Machine-learning estimates, not calculations

| compound | method | remark | separation work [J m-2] |
|---|---|---|---|
| tetragonal Mn2Au(110) on top of rhombohedral Sb2TeSe2(0001) | surrogate r²SCAN+rVV10 | this method failed a lab check: work of separation | 0.89 |
| cubic ScPt3(100) on top of cubic Ni3Ge(100) | surrogate r²SCAN+rVV10 | - | 4.44 |
| tetragonal Ti5Te4(100) on top of tetragonal Pd4Se(100) | surrogate r²SCAN+rVV10 | - | 2.01 |
| L10 NbIr(110) on top of orthorhombic Ba3P4(010) | surrogate r²SCAN+rVV10 | this method failed a lab check: work of separation | 2.27 |
| P63/mmc AlTi4N3(0001) on Fm-3m Co(110) | surrogate r²SCAN+rVV10 | - | 5.25 |
| tetragonal FePd(101) on top of hexagonal Mg(0001) | surrogate r²SCAN+rVV10 | - | 2.77 |
| fcc Rh(100) on top of L10 NbIr(100) | surrogate r²SCAN+rVV10 | - | 5.18 |
| orthorhombic KO(010) on top of cubic K2O(110) | surrogate r²SCAN+rVV10 | - | 0.58 |
| rutile RuO2(100) on top of tetragonal BaTe3(100) | surrogate r²SCAN+rVV10 | this method failed a lab check: work of separation | 1.02 |
| R-3c Ga2O3(10-11) on P2/c InNbO4(010) | surrogate r²SCAN+rVV10 | - | 1.35 |
| tetragonal MnIr(112) on top of cubic MgAu(110) | surrogate r²SCAN+rVV10 | - | 2.96 |
| Fm-3m Al(111) on I4/mmm Ca2ZnN2(110) | surrogate r²SCAN+rVV10 | this method failed a lab check: work of separation | 1.45 |